{"formula": "orthorhombic GaCuS2", "sg": "Pmn21", "xc": "ML-r2SCAN+rVV10", "formation enthalpy [eV/atom]": -0.62}
{"formula": "monoclinic V2MgCuO7", "sg": "P2/c", "xc": "ML-r2SCAN", "formation enthalpy [eV/atom]": -2.31}
{"formula": "CsBaTaSe4", "sg": "P21/m", "xc": "ML-r2SCAN+rVV10", "formation enthalpy [eV/atom]": -1.56}
{"formula": "hexagonal PdSi3", "sg": "P63/mmc", "xc": "ML-r2SCAN", "formation enthalpy [eV/atom]": 0.01}